Machine-learning estimates, not calculations

* hexagonal Sc5Ge3(10-11)/tetragonal Gd2BiO2(103): ML-estimated r²SCAN+rVV10 work of separation 1.96 J/m²
* P63/mcm Zr5Si3(0001) on P63/mmc Ru(0001): ML-estimated r²SCAN+rVV10 work of separation 4.52 J/m²
* P63/mmc Mg(10-10) on I-4 Cu2ZnSnS4(100): ML-estimated r²SCAN+rVV10 (remark: this method failed a lab check: work of separation) work of separation 1.4 J/m²
* I41/amd Mo2N(001) on P4/mmm MnAl(001): ML-estimated r²SCAN+rVV10 work of separation 3.52 J/m²